# Approximate values from a learned model for real and hypothetical materials (not first-principles results)

With ML-r²SCAN with HSE06's shift, we obtain for amorphous Ta80Zr20 oxide (remark: a learned potential made the glass; this method failed a lab check) a refractive index at a wavelength of 633 nm of 2.12.